Surrogate-model predictions

At the surrogate HSE06 level, a scandium atom occupying a silicon site beside nitrogen on the oxygen site in sinoite (Si2N2O) shows a binding energy of the +2 complex of 2.1 eV.
At the ML-predicted HSE06 level, the B interstitial with charge -1 in GeO2 (rutile) shows a hopping barrier for long-range diffusion of 1.7 eV.
At the surrogate HSE06 level, the nearest-neighbour configuration of one Cl atom in an interstitial position and Ga substituting for Sn in cassiterite (SnO2) shows a reaction energy gain for Ga_Sn(+1) + Cl_i(+1) → Ga_Sn–Cl_i(+2) of 0.93 eV.
At the ML-predicted HSE06 level, Si on O's site next to Sr on Si's site in quartz (SiO2) (P3221) (remark: shallow levels aren't counted) shows a thermodynamic +3/+2 level above the valence band of 1.28 eV.
According to ML-estimated HSE06, a complex of F substituting for O and C at an interstitial site at nearest-neighbour separation in β-Ga2O3 (C2/m) (remark: shallow levels aren't counted) has a transition level above valence band (+2/+1) of 2.69 eV.
According to ML-HSE06, a single Au atom replacing Si immediately neighbouring substitutional Ti on the C site in 3C-SiC (F-43m) (remark: shallow levels aren't counted) has a ε(+1/0) referenced to the valence band edge of 0.68 eV.
At the ML-predicted HSE06 level, the W_Al-Y_Al pair in α-Al2O3 (remark: shallow levels aren't counted) shows a location of ε(-2/-3) above the valence band edge of 7.74 eV.
According to ML-predicted HSE06, the nearest-neighbour pair of an extra Cu atom between lattice sites and Y occupying one Al site in rhombohedral LaAlO3 (R-3c) has a stabilization energy of the pair in Y_Al(0) + Cu_i(+1) → Y_Al–Cu_i(+1) of 0.22 eV.